Approximate values from a learned model.

Rb3Lu3Ge3Te3WO24 [P-1]
functional: ML-HSE06
predicted E_gap: 4.32 eV